Within ML-r²SCAN, Ca4SiRu3O12 (Pbcn) is found to have a shear modulus μ of 65 GPa.
Within ML-HSE06, Cd2 Fe3 La3 O15 Sr4 (C2/c, no. 15) is found to have a high-frequency dielectric constant ε∞ of 4.17.
Within ML-PBEsol, Ni23B6 (Fm-3m) is found to have a resistivity ρ at 300 K of 24.8 uOhm cm.
Be5Au on AlGaN2(0001) was studied in ML-r2SCAN with HSE06 band edges (remark: this method failed a lab check), where its n-SBH equals 0.51 eV.
a bilayer of Nb2AgTe4 was studied in ML-r2SCAN+rVV10 (remark: this method failed a lab check), where its interlayer separation energy equals 0.449 J/m2.
Ba12 Co1 Fe2 O18 (R-3c, no. 167) was studied in ML-HSE06, where its high-frequency dielectric constant ε∞ equals 4.76.
Within ML-r2SCAN with HSE06 band edges, VRh deposited on AlGaAs2(110) (remark: this method failed a lab check) is found to have an n-SBH of 0.85 eV.
Within ML-r²SCAN, Mg2TiNbO5N (P1) is found to have a bulk modulus K of 169 GPa.
Within ML-r²SCAN, As2 Li3 O15 Sr2 V2 (P-1, no. 2) is found to have a shear modulus μ of 28.0 GPa.
Within ML-r2SCAN+rVV10, the single-layer GeSe/CoSi2(111) interface is found to have an unrelaxed W_sep of 1.22 J/m2.
Li23Zr12N23 (R3) was studied in ML-r²SCAN, where its predicted Eg equals 1.22 eV.
Within ML-HSE06+D3, Ga1 S6 Sb3 (P21/m, no. 11) is found to have a predicted Eg of 1.73 eV.
Within ML-r2SCAN+rVV10, Sr(10-10) [P63/mmc]/MgCN2(01-12) [R-3m] (remark: this method failed a lab check) is found to have a work of interfacial separation of 0.41 J/m2.
the single-layer GaS/VTe2 interface was studied in ML-r2SCAN+rVV10 with HSE06 band edges (remark: this method failed a lab check), where its n-SBH equals 1.23 eV.
the NaNbO3/BiGaO3 interface grown on Sr0.5Pb0.5TiO3(001) was studied in an ML model of a dielectric-dependent hybrid with spin–orbit coupling (remark: this method failed a lab check), where its valence band step from BiGaO3 to NaNbO3 equals -0.95 eV.
Within ML-HSE06 with spin–orbit coupling, the InGaAs (In fraction 0.625)/InAs interface grown on InP(001) (remark: this method failed a lab check) is found to have a valence band step from InAs to In0.625Ga0.375As of -0.11 eV.
A (11-1)-oriented surface of Cu3 Mn2 O12 Ru2 Sr1 (C2/m, no. 12) was studied in ML-r²SCAN, where its surface energy γ equals 1.36 J/m2.
AlF3(11-20) [R-3c] on a BaSnO3(100) [Pm-3m] substrate was studied in ML-r2SCAN+rVV10 with HSE06 band edges, where its valence band step from BaSnO3 to AlF3 equals -4.46 eV.
Within ML-r2SCAN+rVV10 with HSE06 band edges, the W(110) [Im-3m]/MoO3(100) [Pnma] interface (remark: this method failed a lab check) is found to have an n-SBH of 0.18 eV.
Pt(i) diffusion in B1 La1 Pt2 (P6222, no. 180) (path: the easiest) was studied in ML-r2SCAN on a learned potential's paths, where its migration energy ΔEm equals 0.42 eV.
Within ML-r2SCAN+rVV10, MoB(001) [I41/amd]/Bi2Te2S(0001) [R-3m] (remark: this method failed a lab check) is found to have a work of interfacial separation of 0.82 J/m2.
the Co(0001)/KTaO3(110) interface was studied in ML-r2SCAN+rVV10 with HSE06 band edges, where its n-SBH equals -0.26 eV.
Within ML-r²SCAN, glassy Mo0.8Al0.2 (remark: a learned potential made the glass) is found to have a density ρ of 8.64 g/cm³.
BaVSe3 (P63/mmc) was studied in ML-r²SCAN, where its plasma frequency equals 1.70 eV.
Cu(i) diffusion in Cu1 Se3 Sr1 Y1 (Cmcm, no. 63) (ion charge: 3, path: the easiest) was studied in ML-HSE06 on a learned potential's paths, where its migration energy ΔEm equals 0.52 eV.
Pt and Ti on each other's sites in Fe1 Pt14 Ti1 (P4/mmm, no. 123) (charge: 0) was studied in ML-r²SCAN, where its total energy change on exchanging the positions of two nearby atoms equals 0.82 eV.
Lu4 Mo1 O12 W3 (P-4m2, no. 115) was studied in an ML model of an optimally tuned hybrid, where its predicted Eg equals 1.69 eV.
Y4ONSe2 (P2/m) was studied in ML-r²SCAN, where its bulk modulus K equals 108 GPa.
the Cu(111)/MgO(001) interface was studied in ML-r2SCAN+rVV10 with HSE06 band edges, where its n-SBH equals 3.74 eV.
Within ML-r2SCAN+rVV10 with HSE06 band edges, TiAl(101) on LiF(001) (rock salt structure) is found to have an n-SBH of 5.19 eV.
Br6 Ga2 Pu1 Tl1 (R3, no. 146) was studied in ML-r2SCAN+rVV10, where its formation enthalpy equals -1.15 eV per atom.
Within ML-r2SCAN+rVV10, a (0001)-oriented surface of Co4 Sb1 Te3 (P63/mmc, no. 194) is found to have an electron work function of 4.59 eV.